Output of a DFT surrogate for possibly hypothetical materials.

We ran ML-r²SCAN+rVV10 on Zr2MoTe6 (space group C2/m) and found that its mean sound speed is 1.82 km/s.

When monoclinic Sr₂Ca₃Zn₂ (space group C2/m, no. 12) is calculated with ML-r²SCAN, the mean sound speed is 2.04 km/s.

When tetragonal Ca₂InSiN (space group P4/mmm, no. 123) is calculated with ML-r²SCAN, the mean sound speed is 4.02 km/s.

When hexagonal NdVGe₃ (space group P6₃/mmc, no. 194) is calculated with ML-r²SCAN, the mean sound speed is 3.38 km/s.

We ran ML-r²SCAN on triclinic Be₂SiSnGe₂As₆ (space group P1̄, no. 2) and found that its mean sound speed is 3.30 km/s.

We ran ML-r²SCAN on tetragonal Sr₁₆Mg₃Ga₃₂Ag₂₁Pt₈ (space group P4̄m2, no. 115) and found that its mean sound speed is 2.11 km/s.

We ran ML-r²SCAN+rVV10 on orthorhombic Ba₃(ScO₃)Br₃ (space group Cmce, no. 64) and found that its mean sound speed is 2.21 km/s.

When Zr2SiN4 (space group Pbam) is calculated with ML-r²SCAN, the mean sound speed is 5.34 km/s.

When hexagonal Hf₆Zr₃N (space group P6₃/mcm, no. 193) is calculated with ML-r²SCAN, the mean sound speed is 2.75 km/s.

When tetragonal K₄CoO₄ (space group P4₂/nmc, no. 137) is calculated with ML-r²SCAN+U, the mean sound speed is 2.83 km/s.

When triclinic CaSn₃Te₄ (space group P1̄, no. 2) is calculated with ML-r²SCAN+rVV10, the mean sound speed is 2.07 km/s.

We ran ML-r²SCAN on triclinic Y₂₃Ir₂₀ (space group P1̄, no. 2) and found that its mean sound speed is 2.27 km/s.

We ran ML-r²SCAN+rVV10 on orthorhombic BaAu₂GeS₄ (space group I222, no. 23) and found that its mean sound speed is 1.57 km/s.

When cubic Co₅Ba₈ (space group F4̄3m, no. 216) is calculated with ML-r²SCAN, the mean sound speed is 1.34 km/s.

When orthorhombic Hf₆AlSi₂ (space group Immm, no. 71) is calculated with ML-r²SCAN, the mean sound speed is 2.99 km/s.

We ran ML-r²SCAN on hexagonal Ag₇Cu₂ (space group P6̄2m, no. 189) and found that its mean sound speed is 1.97 km/s.